Estimates for ideal, clean interfaces

At the ML-predicted r2SCAN+rVV10 level, Pnma FeB(210) on I4/mmm Ba2ZnN2(001) (remark: this method failed a lab check: work of separation) shows an interface separation energy of 1 J m-2.
At the ML-predicted r2SCAN+rVV10 level, cubic ZnS(100)/tetragonal Cu2CdSnS4(001) shows an interface separation energy of 1.26 J m-2.
At the ML-predicted r2SCAN+rVV10 level, rhombohedral CaCO3(10-14)/orthorhombic SrCaSi(001) shows an interface separation energy of 0.94 J m-2.
According to ML-predicted r2SCAN+rVV10, tetragonal TiAl(001)/tetragonal CuGaSe2(103) (remark: this method failed a lab check: work of separation) has an interface separation energy of 3.32 J m-2.
According to ML-predicted r2SCAN+rVV10, orthorhombic SiSe2(110)/orthorhombic Sr2Ta2O7(010) has an interface separation energy of 0.23 J m-2.
According to ML-predicted r2SCAN+rVV10, cubic ScAl3(111)/hexagonal NdGa2(0001) has an interface separation energy of 2.34 J m-2.
According to ML-predicted r2SCAN+rVV10, cubic TbAs(100)/cubic ScNi2(111) has an interface separation energy of 2.36 J m-2.
At the ML-predicted r2SCAN+rVV10 level, Immm Rb2PtS2(011) on P63/mmc Zr2N2S(0001) shows an interface separation energy of 0.5 J m-2.
At the ML-predicted r2SCAN+rVV10 level, hexagonal ZrB2(10-11)/orthorhombic Ca2Si(100) (remark: this method failed a lab check: work of separation) shows an interface separation energy of 1.63 J m-2.
According to ML-predicted r2SCAN+rVV10, cubic Mo3Ge(100)/cubic PtAl(111) has an interface separation energy of 4.04 J m-2.
According to ML-predicted r2SCAN+rVV10, I4/m Ti5Se4(110) on R-3c GaBO3(10-14) (remark: this method failed a lab check: work of separation) has an interface separation energy of 0.81 J m-2.
At the ML-predicted r2SCAN+rVV10 level, the interface between Sr(111) and WSi2(101) (remark: this method has passed no lab check, and failed one on pairs that react) shows a work of interfacial separation per unit area of 2.23 J m-2.
At the ML-predicted r2SCAN+rVV10 level, the interface between Fe(110) and Sr-terminated SrMoO3(001) (remark: this method has passed no lab check, and failed one on pairs that react) shows a work of interfacial separation per unit area of 1.39 J m-2.
According to ML-predicted r2SCAN+rVV10, cubic ZnS(110)/tetragonal HgCdTe2(100) [zincblende (110)] has an interface separation energy of 0.28 J m-2.
At the ML-predicted r2SCAN+rVV10 level, cubic K2PtCl6(111)/tetragonal ScVO4(100) shows an interface separation energy of 0.46 J m-2.
According to ML-predicted r2SCAN+rVV10, P6222 NbSi2(0001) on R-3c Ga2O3(0001) (remark: this method failed a lab check: work of separation) has an interface separation energy of 1.63 J m-2.
According to ML-predicted r2SCAN+rVV10, cubic FeRh(100)/orthorhombic Ca2Ge(100) (remark: this method failed a lab check: work of separation) has an interface separation energy of 2.33 J m-2.
At the ML-predicted r2SCAN+rVV10 level, Fm-3m Rh(100) on I4/mmm WSi2(001) shows an interface separation energy of 5.53 J m-2.
According to ML-predicted r2SCAN+rVV10, Pm-3m ThRh3(111) on P63/mmc Ta2AlC(0001) has an interface separation energy of 4.91 J m-2.
According to ML-predicted r2SCAN+rVV10, cubic Ag(111)/cubic Ir(110) has an interface separation energy of 3.18 J m-2.
At the ML-predicted r2SCAN+rVV10 level, the interface between Cd(0001) and HfGeO4(001) (remark: this method failed a lab check: a work of adhesion's change between two substrates) shows a work of interfacial separation per unit area of 0.5 J m-2.
According to ML-predicted r2SCAN+rVV10, hexagonal WSe2(0001)/monoclinic NdS2(100) has an interface separation energy of 0.37 J m-2.
At the ML-predicted r2SCAN+rVV10 level, orthorhombic Ni2Ge(100)/monoclinic TaSb2(001) shows an interface separation energy of 3.02 J m-2.
At the ML-predicted r2SCAN+rVV10 level, Pm-3m HoRh(110) on I41/a CaWO4(101) (remark: this method failed a lab check: work of separation) shows an interface separation energy of 1.29 J m-2.
At the ML-predicted r2SCAN+rVV10 level, cubic LaRu2(111)/cubic NiSi2(110) shows an interface separation energy of 2.59 J m-2.
At the ML-predicted r2SCAN+rVV10 level, P-3m1 PtTe2(0001) on P4/mmm NbIr(110) shows an interface separation energy of 2.13 J m-2.
At the ML-predicted r2SCAN+rVV10 level, rhombohedral KLaTe2(0001)/triclinic In4Sn3O12(001) shows an interface separation energy of 0.67 J m-2.
According to ML-predicted r2SCAN+rVV10, cubic KCl(110)/orthorhombic BaZnOS(110) has an interface separation energy of 0.66 J m-2.
At the ML-predicted r2SCAN+rVV10 level, cubic PbTe(100)/cubic Lu2O3(100) shows an interface separation energy of 0.67 J m-2.
According to ML-predicted r2SCAN+rVV10, cubic SrF2(111)/tetragonal YVO4(100) has an interface separation energy of 0.88 J m-2.
At the ML-predicted r2SCAN+rVV10 level, tetragonal Cs2HgO2(110)/rhombohedral Bi2Te3(0001) shows an interface separation energy of 0.26 J m-2.
At the ML-predicted r2SCAN+rVV10 level, tetragonal FeNi(001)/trigonal Ag2F(01-11) shows an interface separation energy of 2.43 J m-2.